Approximate values from a learned model for known or invented materials:

* Ta2Mo5 (R-3m): ML-r2SCAN meta-GGA magnitude of the spin polarization at the Fermi level 2.6 %
* rhombohedral Mn4Cu3Ge8Os (#166): ML-r2SCAN meta-GGA magnitude of the spin polarization at the Fermi level 0.7 %